Estimated by a model fitted to DFT

film of praseodymium bromide (10-10) (P63/m) on barium aluminate (0001) (P6322); ML-predicted r2SCAN+rVV10; separation work: 0.41 J/m²
film of gold(110) (Fm-3m) on Ru2B3(10-10) (P63/mmc); ML-predicted r2SCAN+rVV10; separation work: 2.98 J/m²
film of SrMg2N2(0001) (P-3m1) on silver aluminum telluride (101) (I-42d); ML-predicted r2SCAN+rVV10; separation work: 0.67 J/m²
film of silver thiophosphate (010) (Pmn21) on LiC(112) (Immm); ML-predicted r2SCAN+rVV10; separation work: 0.49 J/m²